Formula	Space group	System	Theory	Electron affinity χ [eV]
K3AgTe2	Ibam	(100) surface, from the bulk band edges	ML-HSE06	1.23
CdSe	Fm-3m	(311) surface, from the bulk band edges	ML-HSE06	5.22
potassium palladium gallium fluoride KPdGaF6	P-31c	(10-10) surface, from the bulk band edges	ML-HSE06	3.61
La4N2Te2Se	C2/m	(001) surface, from the bulk band edges	ML-HSE06	4.23
silver scandium selenide AgScSe2	P-3m1	(10-10) surface, from the bulk band edges	ML-r2SCAN	4.65
C12H19NOZn	P-1	(011) surface, from the bulk band edges	ML-HSE06	1.70
potassium bismuth sulfide KBiS2	C2/c	(10-2) surface, from the bulk band edges	ML-r²SCAN+rVV10	2.86
K4Ca15Si7Sn7As30	P-1	(01-1) surface, from the bulk band edges	ML-r2SCAN	2.90
Ba3In4O9	R-3m	(01-18) surface, from the bulk band edges	ML-HSE06	2.18
AlF3	R-3c	(11-20) surface, from the bulk band edges	ML-HSE06	3.26
silver vanadium selenide Ag3VSe4	P-43m	(100) surface, from the bulk band edges	ML-HSE06	3.38
ZrSiO4	P-1	(-111) surface, from the bulk band edges	ML-HSE06	2.61